junction between Al0.75Ga0.25As and In0.5Al0.5As0.3125P0.6875, (110) orientation, at the in-plane lattice constant of Ge by ML-HSE06 with spin–orbit coupling (remark: this method failed a lab check) => electron barrier from the first layer into the second -0.12 eV
TlNiPuS3 [Cmcm], (100) slab by ML-r2SCAN => adsorption energy of CO by r2SCAN -0.65 eV
Ca2V4As4S11O11 [Cmmm], neutral Va(Ca) center, in the calcium-rich limit by ML-r2SCAN => formation energy 7.63 eV
HgMg3S4 [Cccm] by ML-r²SCAN and r²SCAN+rVV10 => static dielectric constant 10.6
Ga3Si2P3 [R3m] by ML-r2SCAN => bulk modulus 88 GPa
Sc2MnCuC [P4/mmm] by ML-r2SCAN => plasma frequency 3.18 eV
TaCo3 [Pm-3m], (111) surface by ML-r2SCAN => work function 4.95 eV
antifluorite Ir2P(100) contact on cubic AlSb(100), fit 2 by ML-r²SCAN+rVV10 with HSE06 band edges (remark: this method failed a lab check) => electron barrier 1.11 eV
CeSm3B8Os8 [C2/m] by ML-PBEsol => bulk modulus 218 GPa
junction between In0.125Ga0.875Sb and In0.375Al0.625Sb, (001) orientation, at the in-plane lattice constant of InP by ML-HSE06 with spin–orbit coupling (remark: this method failed a lab check) => hole barrier from the first layer into the second 0.21 eV
InP7 [Pm] by ML-HSE06 => formation energy -0.04 eV/atom
junction between In0.8125Al0.1875As and In0.8125Al0.1875As0.9375Sb0.0625, (001) orientation, at the in-plane lattice constant of GaSb by ML-HSE06 with spin–orbit coupling (remark: this method failed a lab check) => hole barrier from the first layer into the second -0.05 eV
NaLiPbCl4 [Imma] by ML-r²SCAN+rVV10 => electron effective mass 0.86 m_e
C17H19IrOS [P-1] by ML-r²SCAN+rVV10 => hole mass 11.3 m_e
junction between InP0.0625Sb0.9375 and MgTe, (001) orientation, at the in-plane lattice constant of CdTe by ML-HSE06 with spin–orbit coupling (remark: this method failed a lab check) => electron barrier from the first layer into the second 1.41 eV
a-SiO2/a-HfO2 (oxide layer: 75% Ga + 25% Zr) by ML-r2SCAN (remark: a learned potential made the glass; this method failed a lab check; the HfO2 is largely crystalline) => threshold shift 0.078 V
Li3OsO4 [P2/c] by ML-HSE06 => estimated band gap 2.88 eV
Na2LaAcS4 [P2/m], (100) surface, from the bulk band edges by ML-r²SCAN+rVV10 => ionization potential 5.26 eV
HgGeSb [P21/m] by ML-r²SCAN+rVV10 => shear modulus 13.7 GPa
CaHfPd6 [P4/mmm], (113) slab by ML-r2SCAN => work function 3.97 eV
Li2Ni11Te3O22 [C2/c] by ML-r²SCAN+U => hole mass 6.2 m_e
InP0.5625Sb0.4375/In0.25Al0.75As0.5625Sb0.4375 on InP(001) by ML-HSE06 with spin–orbit coupling (remark: this method failed a lab check) => hole barrier from the first layer into the second 0.33 eV
Cs6Sr5GdBr18 [P-1], (-212) slab by ML-r²SCAN+rVV10 => surface energy 0.24 J/m2
TlMo6O4S4 [P1] by ML-r2SCAN => estimated band gap 0.00 eV